A fitted model's guesses for known or invented materials (not calculations):

According to ML-DFT-HSE06, a Ge monovacancy in tetragonal As4BeGe2Mg (I-4) (remark: further charges may be stable) has a (0/−) charge transition level above the VBM of 1.19 eV.
At the ML-r2SCAN+rVV10 with HSE06 band edges level, a Sr atom occupying an Ac lattice site in hexagonal actinium chloride (AcCl3) (P6_3/m) (remark: further charges may be stable) shows a (0/−) charge transition level above the VBM of 1.42 eV.
According to ML-DFT-HSE06, antisite Ga on the As sublattice in monoclinic As4Ca3Ga2 (C2/c) (remark: further charges may be stable) has a (0/−) charge transition level above the VBM of 0.29 eV.
According to ML-DD-RSH-CAM, F on O's site in BaSnSi3O9 (P-6c2) (remark: further charges may be stable) has a (0/−) charge transition level above the VBM of 6.91 eV.
At the ML-r2SCAN+rVV10 with HSE06 band edges level, a P atom occupying a S lattice site in monoclinic silicon disulfide (SiS2) (P2_1/c) (remark: further charges may be stable) shows a (0/−) charge transition level above the VBM of 2.22 eV.
According to ML-r2SCAN with HSE06 band edges, a Ca monovacancy in trigonal As2CaMg2 (P-3m1) (remark: further charges may be stable) has a (0/−) charge transition level above the VBM of 0.00 eV.
According to ML-DFT-HSE06, a Cu monovacancy in triclinic AgAl2Cu4Se7Zr (P-1) (remark: further charges may be stable) has a (0/−) charge transition level above the VBM of 0.09 eV.
At the ML-r2SCAN+rVV10 with HSE06 band edges level, Ge on S's site in Mg2Cd3TeS4 (I-4m2) (remark: further charges may be stable) shows a (0/−) charge transition level above the VBM of 1.01 eV.
At the ML-r2SCAN+rVV10 with HSE06 band edges level, an O atom occupying a P lattice site in hexagonal In2P2Sr (P6_3/mmc) (remark: further charges may be stable) shows a (0/−) charge transition level above the VBM of 0.48 eV.
According to ML-r2SCAN+rVV10 with HSE06 band edges, a N atom occupying an O lattice site in monoclinic tin(II) hydrogen phosphate (SnHPO4) (P2_1/c) (remark: further charges may be stable) has a (0/−) charge transition level above the VBM of 1.03 eV.
At the ML-DFT-HSE06 level, a Zr atom occupying an Al lattice site in tetragonal Al2SiTe (I-42d) (remark: further charges may be stable) shows a (0/−) charge transition level above the VBM of 1.49 eV.
At the ML-r2SCAN with HSE06 band edges level, a Sb atom occupying a Te lattice site in orthorhombic CoGeTe (Pbca) (remark: further charges may be stable) shows a (0/−) charge transition level above the VBM of 0.00 eV.